Estimated by a model fitted to DFT

Formula & Case & Theory & Remark & Result \\
\hline
m-HfO$_2$ & copper at the hafnium position complexed with calcium at the hafnium position & ML-HSE06 hybrid DFT & - & pairing energy (Ca$_{Hf}^{-2}$ + Cu$_{Hf}^{0}$ -> (Ca$_{Hf}$-Cu$_{Hf}$)$^{-2}$, positive means attraction) 1.09 eV \\
alpha-Al$_2$O$_3$ & copper interstitial defect complexed with germanium at the aluminum position & estimated HSE06 hybrid DFT & shallow levels aren't counted & (0/+2) level relative to the valence band maximum 4.87 eV \\